# Properties predicted by machine learning for materials that may not exist

We ran ML-HSE on a (001)-oriented surface of orthorhombic lead dibromide in No. 62 (from the bulk band edges) and found that its ionization potential is 6.93 eV.
We ran ML-r²SCAN on a (100)-oriented surface of tetragonal SiPSe$_3$ in No. 136 (from the bulk band edges) and found that its ionization potential is 5.72 eV.
When a (11$\bar{1}$)-oriented surface of monoclinic gadolinium orthoniobate in No. 14 (from the bulk band edges) is calculated with ML-r²SCAN, the ionization potential is 7.33 eV.
When the (101) surface of Rb2VO2F3 in Pnma (from the bulk band edges) is calculated with ML-r²SCAN, the ionization potential is 6.19 eV.
When a (001)-oriented surface of monoclinic Nb$_3$GdO$_9$ in No. 12 (from the bulk band edges) is calculated with ML-HSE, the ionization potential is 6.84 eV.
When Bi$_2$IrNSr$_6$(1 0 $\bar{1}$) in #2 (from the bulk band edges) is calculated with ML-HSE, the ionization potential is 2.61 eV.
When the (120) surface of AcBrCl2 in Pm (from the bulk band edges) is calculated with ML-HSE, the ionization potential is 8.20 eV.
When a (0001)-oriented surface of hexagonal Fe$_2$BP$_3$S$_{12}$ in No. 176 (from the bulk band edges) is calculated with ML-r2SCAN+U, the ionization potential is 6.24 eV.
We ran ML-r²SCAN on the (201) surface of GaVO3(OH)2 in P-1 (from the bulk band edges) and found that its ionization potential is 8.05 eV.
We ran ML-HSE on the (11-1) surface of Rb3K2PuO6 in C2/m (from the bulk band edges) and found that its ionization potential is 4.06 eV.
When a (10$\bar{1}$)-oriented surface of monoclinic dilithium carbonate in No. 11 (from the bulk band edges) is calculated with ML-HSE, the ionization potential is 7.01 eV.
We ran ML-HSE on the (001) surface of Be2Cd2ZnSe5 in I-4m2 (from the bulk band edges) and found that its ionization potential is 5.50 eV.